If I recall correctly, Au2CuF8 has an ML-estimated melting point of 610 K.